Machine-learning estimates, not calculations

Calculations on C on O's site next to interstitial F in α-Al2O3 [R-3c] with ML-estimated DFT-HSE06 (remark: shallow levels aren't counted) yield a transition level above valence band (+2/+1) of 2.55 eV.
Calculations on substitutional beryllium on the hafnium site neighboring substitutional silicon on the hafnium site in baddeleyite-type HfO₂ with ML-predicted DFT-HSE06 (remark: shallow levels aren't counted) yield a transition level above valence band (+2/+1) of 0.4 eV.
Calculations on substitutional nitrogen on the silicon site neighboring an oxygen interstitial in 4H-SiC with surrogate DFT-HSE06 (remark: shallow levels aren't counted) yield a transition level above valence band (+1/-1) of 1.74 eV.
Calculations on Si on O's site next to Te on O's site in β-Ga2O3 [C2/m] with surrogate DFT-HSE06 (remark: shallow levels aren't counted) yield a transition level above valence band (+4/+2) of 1.95 eV.
Calculations on substitutional barium on the zirconium site neighboring substitutional lanthanum on the zirconium site in monoclinic ZrO₂ [P2₁/c, no. 14] with ML-DFT-HSE06 (remark: shallow levels aren't counted) yield a transition level above valence band (+1/0) of 0.5 eV.